## triclinic Pr7N3Br10 [P-1]
ML-r2SCAN+rVV10 results
ΔEf: -2.02 eV/atom

## monoclinic Hf3TiSn4O12 [Pm]
ML-HSE results
predicted band gap: 3.27 eV

## ZnNiAgGe2 [Cm]
ML-r²SCAN results
bulk modulus K: 101 GPa

## melt-quenched amorphous Al-Sr-Si-O (cation ratio Al:Sr:Si = 72:19:9)
ML-r2SCAN+rVV10 results
remark: a learned potential made the glass
Young's modulus E: 103 GPa